Approximate values from a learned model for possibly hypothetical materials (not simulated directly):

We ran ML-r²SCAN on YRh3Cu2 in P6/mmm and found that its bulk modulus B is 170 GPa.

We ran ML-HSE06 + spin-orbit coupling on Si1−xGex (x = 0.03125)/In0.4375Al0.5625As0.8125Sb0.1875, strained to InP (001) (remark: this method failed a lab check) and found that its ΔEv (Si0.96875Ge0.03125 relative to In0.4375Al0.5625As0.8125Sb0.1875) is 0.10 eV.

We ran ML-r2SCAN+rVV10 on a-Y31Si20Te26Se23 (remark: a learned potential made the glass) and found that its per-atom formation energy is -1.03 eV atom⁻¹.

When the 4H-SiC/a-Hf0.9Pr0.1O1.95 interface is calculated with ML-r2SCAN with hybrid band edges (remark: a learned potential made the glass; this method failed a lab check; 4f levels left out), the CBO (Hf0.9Pr0.1O1.95 minus 4H-SiC) is 0.81 eV.

We ran ML-r2SCAN+rVV10 on a-(SiO2)0.646(ZrO2)0.159(GeO2)0.138(Al2O3)0.058 (remark: a learned potential made the glass) and found that its per-atom formation energy is -2.91 eV atom⁻¹.

When KMnSeF6 in P21 is calculated with ML-r²SCAN, the conduction-band effective mass is 11.6 m_e.

When IrPt2(114) in Immm is calculated with ML-r²SCAN, the work function is 5.64 eV.

When Na5US5 in C2/m is calculated with ML-HSE, the predicted Eg is 2.61 eV.

When a-Ge18Se48S34 is calculated with ML-r2SCAN with HSE06's shift (remark: a learned potential made the glass; this method failed a lab check), the predicted optical band gap (Tauc) is 1.93 eV.

We ran an ML model of the study of a defect (r2SCAN+rVV10, against HSE06's band edges, with one trapped carrier's self-interaction removed) on As_Se in HgZn2Se3 in Cc (remark: further charges may be stable) and found that its defect formation energy (DFE) with EF at the center of the band gap, under defect-favoring growth conditions is 0.94 eV.

We ran ML-r2SCAN+rVV10 on zinc tetracyanoplatinate in P42/mcm and found that its bulk modulus B is 26.2 GPa.

We ran ML-r²SCAN on CdCu4As2 in R-3m and found that its E_f is 0.00 eV atom⁻¹.